Machine-learning estimates, not calculations

The 1NN complex of the Cu interstitial with Ge occupying one Al site in α-Al2O3 was studied in ML-HSE06, where its energy lowering upon pairing, Ge_Al(+1) + Cu_i(+1) → Ge_Al–Cu_i(+2) equals -0.26 eV.
Within surrogate HSE06, a single O vacancy paired with the Y_Ga substitutional defect at nearest-neighbour distance in β-Ga2O3 in C2/m is found to have a binding energy (positive if they attract) (Y_Ga(0) + v_O(0) → Y_Ga–v_O(0)) of -0.02 eV.
A complex of Te substituting for O and an extra, interstitial O atom in monoclinic HfO2 in P21/c was studied in surrogate HSE06, where its binding energy (Fermi level at the conduction band's bottom) equals 0.5 eV.
Within ML-HSE06, substitutional Ti on the Mg site directly beside substitutional Zr on the Mg site in MgO in Fm-3m is found to have a binding energy of the pair in charge state +4 of -1.67 eV.
Within ML-HSE06, Mg substituting for Al paired with an extra, interstitial O atom in wurtzite AlN in P63mc is found to have a binding energy with the Fermi level at the valence band's top of 0.96 eV.
Interstitial iron beside indium replacing a silicon atom in 3C-SiC was studied in ML-HSE06, where its binding energy, neutral complex from neutral partners equals 2.4 eV.
Within estimated HSE06, an O_i interstitial beside a C_P substitution in ZB InP is found to have a binding energy for C_P(-1) + O_i(0) + 3 h⁺ → C_P–O_i(+2) of 0.73 eV.
Within surrogate HSE06, the La_Si-Ni_i complex in silicon is found to have a binding energy with the Fermi level at the valence band's top of 0.79 eV.
The N_O-Si_Zr pair in HfZrO4 in Pc (an ordered alloy) was studied in surrogate HSE06, where its complex binding energy, N_O(+1) + Si_Zr(0) → N_O–Si_Zr(+1) equals 1.24 eV.
The first-neighbour pair formed by a single O vacancy and an extra F atom between lattice sites in α-quartz SiO2 in P3221 was studied in estimated HSE06, where its binding energy for v_O(+2) + F_i(-1) → v_O–F_i(+1) equals 4.79 eV.
Li on Ga's site next to Mg on Ga's site in zinc-blende GaAs was studied in surrogate HSE06, where its Fermi-level-dependent binding energy at the conduction band's bottom equals -0.61 eV.
As at a site normally held by Zr and Re occupying one Zr site on neighbouring sites in monoclinic ZrO2 in P21/c was studied in ML-HSE06, where its binding energy (positive if they attract) (between neutral defects) equals 1.25 eV.
A complex of Li at a B site and O in place of one N atom in cubic BN was studied in estimated HSE06, where its energy released by the reaction Li_B(0) + O_N(+1) → Li_B–O_N(+1) equals 1.78 eV.
Li on Zn's site next to Lu on Zn's site in wurtzite ZnO was studied in ML-estimated HSE06, where its neutral binding energy equals 3 eV.
The Sc_W-Ta_W pair in 2H-WSe2 in P63/mmc was studied in ML-predicted HSE06, where its binding energy (positive if they attract) (Sc_W(+1) + Ta_W(-1) → Sc_W–Ta_W(0)) equals 0.6 eV.
Zr on Ga's site next to interstitial N in wurtzite GaN was studied in ML-estimated HSE06, where its binding energy with pair and constituents neutral equals 2.11 eV.
A single C vacancy immediately neighbouring one F atom in an interstitial position in cubic diamond (C) was studied in surrogate HSE06, where its binding energy (positive if they attract) (v_C(-2) + F_i(-1) → v_C–F_i(-3)) equals 2.73 eV.
Interstitial Co beside Al substituting for Ti in rutile TiO2 was studied in ML-estimated HSE06, where its complex binding energy with E_F at the host's own trapped hole's level equals 0.4 eV.
The Mn interstitial immediately neighbouring the Ca_In substitutional defect in bixbyite In2O3 in Ia-3 was studied in estimated HSE06, where its binding energy (attraction positive) for Ca_In(-1) + Mn_i(+3) → Ca_In–Mn_i(+2) equals 1.77 eV.
Substitutional Sr on the La sublattice beside Nb on the La site in rhombohedral perovskite LaAlO3 was studied in surrogate HSE06, where its binding energy evaluated at the valence band's top equals 0.17 eV.
The F_Te-Ni_Cd pair in zinc-blende CdTe was studied in ML-predicted HSE06, where its binding energy, neutral complex from neutral partners equals 0.14 eV.